Output of a DFT surrogate for possibly hypothetical materials:

[ML-r2SCAN] VCoNi3 [Cmcm]: ε2^inter(5 eV) = 6.30